Estimates, from a fitted model

# ML-estimated melting point [K]
SeZr3 (Pm-3n) | 1913
Ca0.6Sr0.4F2 | 1549
La3K3PrI15 | 825
Ga3Rh2 | 1354
Al2As3F21 | 355
CrC6In6 | 1295
Rb3P3Ir7 | 1554
tantalum pentaiodide (TaI5) (C2/m) | 661
BrCl5 | 189
K2Rb6MgZn2Cl14 | 809
NaH3Ir6S11 | 1221
Ba3CdGa2Se7 | 1324
Ce3Ru2Rh2 | 1298
I2O7 | 465
InBSe3 | 999
TiO0.25Os0.75 | 2270